- Fe$_{6}$Ru$_{6}$Y (Immm): ML-r2SCAN meta-GGA volume 14.1 Å³/atom
- La$_{2}$MgSi$_{3}$ (Fmmm): ML-r2SCAN meta-GGA volume 23.0 Å³/atom
- Er$_{2}$MgPd$_{2}$ (P4/mbm): ML-r2SCAN meta-GGA volume 21.4 Å³/atom
- O$_{13}$Te$_{4}$V$_{2}$ (Pc): ML-r2SCAN meta-GGA volume 14.3 Å³/atom